Surrogate-model predictions

m-hafnium oxide, complex of Na in an interstitial position and Sr substituting for Hf / surrogate HSE06 (remark: shallow levels aren't counted) / transition level below conduction band (+1/-1): 4.64 eV
diamond (carbon), complex of Mn in an interstitial position and H in an interstitial position / ML-predicted HSE06 (remark: shallow levels aren't counted) / transition level below conduction band (+2/+1): 4.51 eV
c-silicon, complex of a substitutional P atom and a substitutional Mg atom / surrogate HSE06 / binding energy (positive if they attract) (Mg_Si(-1) + P_Si(+1) → Mg_Si–P_Si(0)): 1.22 eV
2H-molybdenum disulfide [P63/mmc], complex of Li substituting for Mo and Ag substituting for Mo / ML-predicted HSE06 (remark: shallow levels aren't counted) / transition level above valence band (-1/-2): 0.75 eV
rutile germanium dioxide, Br interstitial migration, q=-1 / ML-r2SCAN / migration barrier: 0.4 eV
CuAu-I ordered GaInAs2, complex of Sn substituting for In and K substituting for In, an ordered alloy / ML-estimated HSE06 / binding energy (positive if they attract) (K_In(-1) + Sn_In(+1) → K_In–Sn_In(0)): 0.42 eV
rutile titanium dioxide, complex of Na substituting for Ti and N substituting for O / ML-HSE06 / binding energy (positive if they attract) (N_O(-1) + Na_Ti(-3) → N_O–Na_Ti(-4)): -0.52 eV
zincblende boron arsenide, Be interstitial migration, q=+2 / ML-estimated r2SCAN / migration barrier: 0.95 eV
zincblende indium phosphide, Zr interstitial migration, q=+2 / ML-HSE06 / migration barrier: 1.57 eV
rhombohedral lanthanum aluminate, Cr interstitial migration, q=+3 / ML-estimated HSE06 / migration barrier: 2.1 eV
monoclinic zirconia [P21/c], complex of Mn in an interstitial position and W substituting for Zr / ML-estimated HSE06 / binding energy (positive if they attract) (W_Zr(0) + Mn_i(0) → W_Zr–Mn_i(0)): 0.53 eV
monoclinic HZO [Pc], complex of antisite O on the Hf sublattice and Ca substituting for Zr, an ordered alloy / ML-HSE06 (remark: shallow levels aren't counted) / transition level above valence band (-6/-7): 5.52 eV